Estimates for ideal, clean interfaces

According to ML-r2SCAN+rVV10, R-3m TlBiS2(10-14) on P42/mnm TiO2(101) has an ideal work of separation of 0.78 J m-2.
At the ML-r2SCAN+rVV10 level, I4/mcm Co2B(211) on P21/c MoO2(010) shows an ideal work of separation of 2 J m-2.
At the ML-r2SCAN+rVV10 level, hexagonal LaCu2 (0001) covered by titanium disilicide (111) (Fddd) shows an ideal work of separation of 2.89 J m-2.
According to ML-r2SCAN+rVV10, hexagonal erbium (0001) covered by tetragonal tantalum phosphide (101) has an ideal work of separation of 3.96 J m-2.
According to ML-r2SCAN+rVV10, bismuth (0001) on WSi-terminated pentatungsten trisilicide (110) (remark: this method has passed no lab check, and failed one on pairs that react) has an ideal work of separation of 2.1 J m-2.
According to ML-r2SCAN+rVV10, hexagonal molybdenum ditelluride (0001) covered by hexagonal indium nitride (11-20) has an ideal work of separation of 0.45 J m-2.
According to ML-r2SCAN+rVV10, tetragonal bismuth oxyiodide (001) covered by orthorhombic Ti6Ge5 (010) (remark: this method failed a lab check: work of separation) has an ideal work of separation of 0.55 J m-2.
At the ML-r2SCAN+rVV10 level, cubic gallium arsenide (111)B covered by tetragonal CuAu (110) (remark: this method failed a lab check: work of separation) shows an ideal work of separation of 1.7 J m-2.
At the ML-r2SCAN+rVV10 level, rhombohedral Ba3As2O8 (0001) covered by cubic LaPd3 (111) (remark: this method failed a lab check: work of separation) shows an ideal work of separation of 1.19 J m-2.
At the ML-r2SCAN+rVV10 level, Fm-3m Ni(100) on Cmcm HfGe2(010) shows an ideal work of separation of 3.88 J m-2.
At the ML-r2SCAN+rVV10 level, orthorhombic barium zinc oxysulfide (001) covered by hexagonal rhodium monotelluride (10-11) (remark: this method failed a lab check: work of separation) shows an ideal work of separation of 0.91 J m-2.
At the ML-r2SCAN+rVV10 level, orthorhombic calcium bromide (110) covered by cubic PtIn2 (110) (remark: this method failed a lab check: work of separation) shows an ideal work of separation of 0.34 J m-2.